According to ML-r2SCAN+rVV10, amorphous silicon calcium magnesium oxynitride (Si0.64Ca0.28Mg0.08O0.656N0.656) (remark: a learned potential made the glass) has a Young's modulus (Y) of 124 GPa.

According to ML-r2SCAN+rVV10, amorphous N0.48B0.37C0.15 (2.341 g/cc) (remark: a learned potential made the glass) has a Young's modulus (Y) of 209 GPa.

According to ML-r2SCAN+rVV10, amorphous Ti0.62Ge0.2Nb0.18O2.09 (remark: a learned potential made the glass) has a Young's modulus (Y) of 96 GPa.

At the ML-r2SCAN+rVV10 level, amorphous Bi0.49Pb0.43Ba0.08O1.24 (remark: a learned potential made the glass) shows a Young's modulus (Y) of 30 GPa.

At the ML-r2SCAN+rVV10 level, amorphous Pb0.71W0.2Sn0.09O1.49 (remark: a learned potential made the glass) shows a Young's modulus (Y) of 33 GPa.

According to ML-r2SCAN+rVV10, amorphous Ta0.82Hf0.13Nb0.05O2.43 (remark: a learned potential made the glass) has a Young's modulus (Y) of 95 GPa.

At the ML-r2SCAN+rVV10 level, amorphous Te-Ag (10 at.% Ag, balance Te) (remark: a learned potential made the glass) shows a Young's modulus (Y) of 24 GPa.

According to ML-r2SCAN+rVV10, amorphous Hf0.5Ti0.43Ta0.07O2.04 (remark: a learned potential made the glass) has a Young's modulus (Y) of 134 GPa.